Rough figures, taken from calculations and perturbed at random

Calculations on a nearest-neighbor pair of an Y atom occupying a Hf site and Ti substituting for Hf in ferroelectric orthorhombic HfO2 with approximate HSE06 yield a -2/-3 level relative to the VBM of 5.53 eV.
With approximate HSE06, we obtain for B on the Ga sublattice directly beside Fe occupying one Ga site in wurtzite GaN a E(+1/0) − E_VBM of 0.17 eV.
With approximate r2SCAN, we obtain for Sn migration by the interstitial mechanism in HfSiO4 (I41/amd) (zircon-type, charge +4) a rate-limiting migration barrier (along [0 0 1]) of 0.99 eV.
With approximate HSE06, we obtain for the O_P-Zn_In complex in zinc-blende InP a complex binding energy with E_F at mid-gap of 0.93 eV.